ML-r2SCAN predicts that Mg3Rh2Sc in P6/mmm, no. 191 has a highest plasma frequency of 5.26 eV.
ML-r2SCAN predicts that Co5SnZr4 in P4/mmm, no. 123 has a highest plasma frequency of 3.45 eV.
ML-r2SCAN predicts that MoScW2 in P3m1, no. 156 has a highest plasma frequency of 4.97 eV.
ML-r2SCAN gives CdPd16Si15 in Cm, no. 8 a highest plasma frequency of 4.16 eV.